Task: estimate the ML-r2SCAN+rVV10 result for the PbSe(110) [Fm-3m]/Al2O3(100) [C2/m] interface.
Answer: interfacial dipole energy -0.10 eV

Q: What does ML-r2SCAN+rVV10 give for the Th(100) [Fm-3m]/CaSO4(010) [Cmcm] interface?
A: The interfacial dipole energy is 1.14 eV.

Task: estimate the ML-r2SCAN+rVV10 result for Pnma PtGe(001) on Fm-3m CeO2(111).
Answer: interfacial dipole energy 0.26 eV

Task: estimate the ML-r2SCAN+rVV10 result for Pm-3m BaZrO3(100) on F-43m BeS(110).
Answer: interfacial dipole energy -1.49 eV

Task: estimate the ML-r2SCAN+rVV10 result for the Nd(0001) [P63/mmc]/AlSb(110) [F-43m] interface.
Answer: interfacial dipole energy -0.99 eV

Task: estimate the ML-r2SCAN+rVV10 result for the Pd7Se4(010) [P21212]/MoTe2(0001) [P63/mmc] interface.
Answer: interfacial dipole energy 0.55 eV

Task: estimate the ML-r2SCAN+rVV10 result for the MgF2(100) [P42/mnm]/RbLaO2(10-14) [R-3m] interface, lattice match 2.
Answer: interfacial dipole energy 1.86 eV

Q: What does ML-r2SCAN+rVV10 give for P63/mmc Ti(10-10) on Pnma Sb2Se3(100)?
A: The interfacial dipole energy is -0.64 eV.

Task: estimate the ML-r2SCAN+rVV10 result for the CuI(111)B [F-43m]/SnO2(101) [P42/mnm] interface, lattice match 4.
Answer: interfacial dipole energy -0.42 eV

Q: What does ML-r2SCAN+rVV10 give for the Cr5B3(112) [I4/mcm]/InGaO3(0001) [P63/mmc] interface?
A: The interfacial dipole energy is 0.20 eV.

Q: What does ML-r2SCAN+rVV10 give for the Cu2ZnSiS4(010) [Pmn21]/TaBO4(100) [I41/amd] interface?
A: The interfacial dipole energy is 0.06 eV.

Q: What does ML-r2SCAN+rVV10 give for the Mg(10-11) [P63/mmc]/Cu2WS4(001) [I-42m] interface?
A: The interfacial dipole energy is -0.58 eV.

Task: estimate the ML-r2SCAN+rVV10 result for the SrAs(10-10) [P-62m]/Bi2Se3(0001) [R-3m] interface.
Answer: interfacial dipole energy -1.90 eV

Q: What does ML-r2SCAN+rVV10 give for P4/ncc Sr3SiO5(110) on Pca21 CoAsS(120)?
A: The interfacial dipole energy is -2.00 eV.

Task: estimate the ML-r2SCAN+rVV10 result for the Nb3Pt(110) [Pm-3n]/SrSi6N8(110) [Imm2] interface.
Answer: interfacial dipole energy 0.06 eV

Task: estimate the ML-r2SCAN+rVV10 result for the Ba2CaWO6(001) [I4/m]/KN3(001) [I4/mcm] interface.
Answer: interfacial dipole energy -0.92 eV

Q: What does ML-r2SCAN+rVV10 give for the SrAg5(10-10) [P6/mmm]/Li3P(0001) [P63/mmc] interface?
A: The interfacial dipole energy is 1.57 eV.

Task: estimate the ML-r2SCAN+rVV10 result for the Pm(0001) [P63/mmc]/MgSiAs2(100) [I-42d] interface, lattice match 2.
Answer: interfacial dipole energy -0.89 eV

Q: What does ML-r2SCAN+rVV10 give for the AgLaOS(001) [P4/nmm]/SrBr2(001) [P4/n] interface?
A: The interfacial dipole energy is -0.14 eV.

Task: estimate the ML-r2SCAN+rVV10 result for the LiTaO3(11-20) [R3c]/BaTiO3(110) [P4mm] interface, lattice match 2.
Answer: interfacial dipole energy 0.91 eV

Task: estimate the ML-r2SCAN+rVV10 result for the CuAlO2(01-12) [R-3m]/GeTe(100) [Fm-3m] interface.
Answer: interfacial dipole energy 0.12 eV

Task: estimate the ML-r2SCAN+rVV10 result for F-43m CdSe(100) on Fm-3m MgO(100).
Answer: interfacial dipole energy 0.89 eV

Q: What does ML-r2SCAN+rVV10 give for the 6H SiC(0001)B/AlGaN2(110) [Pmc21] [wurtzite (10-10)] interface, lattice match 2?
A: The interfacial dipole energy is 0.93 eV.

Q: What does ML-r2SCAN+rVV10 give for R-3m AgScO2(0001) on P-4m2 Ga2AsP(112) [zincblende (110)]?
A: The interfacial dipole energy is -1.49 eV.